Machine-learning estimates:

We ran ML-r2SCAN with hybrid band edges on the amorphous YO$_{1.29}$N$_{0.14}$–GaN interface (remark: a learned potential made the glass; this method failed a lab check) and found that its electron barrier height is 1.22 eV. We ran ML-r²SCAN on the (101) surface of KReO4 (I41/a) (from the bulk band edges) and found that its ionisation energy is 7.17 eV. We ran ML-r2SCAN+rVV10 on Fm-3m Ag(110) on Immm CsS(011) (remark: this method failed a lab check) and found that its ideal work of separation is 0.50 J m⁻². When Au(111)/AlAs(111)A is calculated with ML-r2SCAN+rVV10 (remark: this method failed a lab check), the ideal work of separation is 1.60 J m⁻². When the (111) face of Fe$_2$VGa$_2$ intermetallic (P4/mbm, tetragonal) is calculated with ML-r²SCAN, the work function is 4.45 eV. We ran an ML model of a learned potential on Si$_{0.59}$Al$_{0.31}$Sr$_{0.1}$O$_{1.023}$N$_{0.481}$ glass and found that its specific mass is 2.93 g/cm³. When the amorphous HfSiO$_4$–RuTa interface, interfacial oxygen 7 nm⁻² is calculated with ML-r²SCAN (remark: a learned potential made the glass; this method failed a lab check), the effective gate work function φ$_m$,eff is 4.89 eV. We ran ML-r2SCAN+rVV10 on ZnAl2Sn2N4 (Amm2) and found that its formation enthalpy is -0.67 eV/atom. When Bi$_2$Te$_3$(0001)/Cu$_3$VSe$_4$(110) is calculated with ML-r2SCAN+rVV10 (remark: this method failed a lab check), the ideal work of separation is 0.43 J m⁻². When P63/mmc Er(10-10) on Immm RbO(011) is calculated with ML-r2SCAN+rVV10 (remark: this method failed a lab check), the ideal work of separation is 0.43 J m⁻². We ran ML-r²SCAN on Zr5S4 (I4/m) and found that its plasma energy is 2.74 eV. When amorphous Al49Te44As7 is calculated with ML-r²SCAN (remark: a learned potential made the glass), the zero-frequency dielectric constant is 12.7. We ran ML-HSE06 with spin–orbit coupling on Si0.28125Ge0.71875/Si0.5625Ge0.4375 on Ge(110) (remark: this method failed a lab check) and found that its conduction band offset (Si$_{0.5625}$Ge$_{0.4375}$ relative to Si$_{0.28125}$Ge$_{0.71875}$) is -0.16 eV. When As$_{19}$Se$_{68}$Ag$_{13}$ glass is calculated with ML-r2SCAN+rVV10 (remark: a learned potential made the glass), the elastic modulus is 20.6 GPa. We ran ML-r²SCAN on ZnCuSiO$_4$ (Imma, orthorhombic) (remark: without LO-TO splitting) and found that its highest-frequency Γ mode without LO–TO splitting is 877 cm^-1. When AuPb2 on BAs(001) is calculated with ML-r²SCAN, the interfacial energy σ is 0.57 J m⁻². We ran ML-r²SCAN on amorphous Sb91Ti9 oxynitride with 34% N (remark: a learned potential made the glass) and found that its per-atom formation energy is -1.24 eV/atom. When hexagonal GaN(10$\bar{1}$0)/cubic BN(100) is calculated with ML-r2SCAN+rVV10 (remark: this method failed a lab check), the ideal work of separation is 2.55 J m⁻². We ran ML-r2SCANh on AuPdLaSrO$_4$ (R$\bar{3}$m, rhombohedral) and found that its formation enthalpy is -2.09 eV/atom. When MoVTiTaO$_{10}$ (R3m, rhombohedral) is calculated with ML-r²SCAN, the static relative permittivity is 29.5. We ran ML-r²SCAN on the (311) face of CdGeO$_3$ (cadmium metagermanate) (C2/c, monoclinic) (from the bulk band edges) and found that its ionisation energy is 7.49 eV. We ran ML-HSE06 with spin–orbit coupling on the In$_{0.25}$Al$_{0.3125}$Ga$_{0.4375}$N/Mg$_{0.3125}$Cd$_{0.25}$Zn$_{0.4375}$O heterojunction, strained to ZnO (10$\bar{1}$0) (remark: this method failed a lab check) and found that its valence band offset (In$_{0.25}$Al$_{0.3125}$Ga$_{0.4375}$N relative to Mg$_{0.3125}$Cd$_{0.25}$Zn$_{0.4375}$O) is 0.15 eV. When monolayer h-BN in contact with Cu$_3$Au(111) is calculated with ML-r2SCAN+rVV10 with HSE06 band edges (remark: this method failed a lab check), the n-type Schottky barrier is 3.27 eV. When Cs2CoCr4O14·2H2O (P-1) is calculated with ML-r2SCAN+U (remark: without LO-TO splitting), the highest-frequency Γ mode without LO–TO splitting is 3477 cm^-1.